Calculated results with some random noise added

- α-quartz GeO2 (P3121), Hf on Ge's site next to interstitial H: approximate HSE06 hybrid DFT binding energy (positive if they attract) (between neutral defects) -0.32 eV
- HfSiO4 (I41/amd), Al on Si's site next to Si on Hf's site: approximate HSE06 hybrid DFT (remark: Al_Si–Si_Hf can rearrange into a lower defect) transition level above valence band (-2/-3) 5.47 eV
- rutile SnO2, Fe_i migration, q = +2, unpaired electrons: 4: approximate r2SCAN meta-GGA (remark: In r2SCAN, at the highest saddle, a mostly filled level lies 0.29 eV above the host's conduction edge, so with that method's gap the defect may not hold this charge there) migration barrier (along [0 0 1]) 0.48 eV
- monoclinic HfO2, Zr–Sr complex (Zr_Hf–Sr_Hf): approximate HSE06 hybrid DFT (remark: the host may rearrange around Sr_Hf(0)) binding energy (positive if they attract) (Sr_Hf(0) + Zr_Hf(0) → Sr_Hf–Zr_Hf(0)) -0.54 eV
- diamond cubic Si (Fd-3m, No. 227), Au–Al complex (Au_Si–Al_Si): approximate HSE06 hybrid DFT binding energy (positive if they attract) (Al_Si(-1) + Au_Si(+1) → Al_Si–Au_Si(0)) 1.19 eV
- hexagonal La2O3 (P-3m1), Sr on La's site next to Y on La's site: approximate HSE06 hybrid DFT (remark: the host may rearrange around Sr_La–Y_La(+1)) transition level below conduction band (+1/0) 4.55 eV
- c-BN, C–C complex (C_N–C_B): approximate HSE06 hybrid DFT binding energy (positive if they attract) (C_B(+1) + C_N(0) → C_B–C_N(+1)) 1.44 eV
- 4H-SiC, vacancy-assisted diffusion of substitutional Sn on Si sites, q = -2, unpaired electrons: 2: approximate r2SCAN meta-GGA migration barrier (within the (0 0 1) plane) 2.94 eV
- β-Si3N4 (P63/m), B on Si's site next to C on N's site: approximate HSE06 hybrid DFT transition level above valence band (+1/0) 1.67 eV
- wurtzite GaN, N–Si complex (N_i–Si_Ga): approximate HSE06 hybrid DFT binding energy (positive if they attract) (Fermi level at the valence band's top) -0.68 eV
- bixbyite In2O3, Pt_i migration, q = +2: approximate r2SCAN meta-GGA (remark: r2SCAN's barrier changed by +0.32 eV from the smaller supercell to the larger, so it may not be converged in the cell's size) migration barrier (in all three dimensions) 1.36 eV
- C (Fd-3m), B on C's site next to Ge on C's site: approximate HSE06 hybrid DFT binding energy (positive if they attract) (B_C(-1) + Ge_C(0) + h⁺ → B_C–Ge_C(0)) 0.54 eV